A fitted model's guesses for materials that may not exist (not calculations).

| crystal | symmetry | method | result |
|---|---|---|---|
| monoclinic BrDyO3Se | P21/c | ML-r2SCAN | ε_inf 3.77 |
| cubic Ag3Al4LaO12 | Im-3 | ML-r2SCAN | r2SCAN electronic dielectric constant 6.11 |
| BaMg2MnSe4 | Cmcm | ML-HSE06 | ε_inf 5.83 |
| cubic Ge3Se2Te4 | Pn-3 | ML-HSE06 | ε_inf 10.1 |
| monoclinic AgBaBr3 | C2/m | ML-r2SCAN and r2SCAN+rVV10 | ε_inf 3.68 |
| BaNb2O6 | P-31m | ML-HSE06 | ε_inf 3.75 |
| orthorhombic HO2Tl | Pnma | ML-r2SCAN+U and HSE06 | ε_inf 4.74 |
| Ca2CdO3 | Cmcm | ML-HSE06 | ε_inf 3.51 |
| La2Mo3O12 | Pba2 | ML-HSE06 | ε_inf 3.14 |
| tetragonal Ga2SSe2 | I41md | ML-HSE06 | ε_inf 5.10 |
| monoclinic O3SbTm | P21/c | ML-r2SCAN | r2SCAN electronic dielectric constant 4.34 |
| triclinic Ge8In2N14SnSr | P1 | ML-r2SCAN | r2SCAN electronic dielectric constant 5.78 |